## CsSc<sub>3</sub>Hf<sub>2</sub>N<sub>6</sub> (P6<sub>3</sub>/mmc, #194)
ML-r2SCAN results
predicted VBM–CBM gap: 1.1 eV

## Cu<sub>8</sub>Ag (I4/mmm, #139)
ML-r2SCAN results
plasma frequency: 8.3 eV

## Ba4Ag2O7 (P21/c)
ML-r2SCAN+U+rVV10 results
heat of formation: -2.0 eV per atom

## LaCo<sub>2</sub>AlO<sub>5</sub> (Cc, #9)
ML-r2SCAN+U results
heat of formation: -2.5 eV per atom

## orthorhombic TaBiO<sub>4</sub>
ML-HSE06 results
high-frequency dielectric constant ε<sub>∞</sub>: 5.0

## ZnGeBiTe (R-3m), (0001) surface
ML-r2SCAN+rVV10 results
E<sub>surf</sub>: 0.2 J/m²

## Ca<sub>3</sub>Sc on top of amorphous Al<sub>2</sub>O<sub>3</sub>
ML-r2SCAN results
remark: a learned potential made the glass; this method failed a lab check
effective work function: 3.3 eV

## Ag (silver) (Fm-3m, #225), dilute Si dopant
ML-r2SCAN results
ΔH<sub>sol</sub> (elemental solute reference): 0.9 eV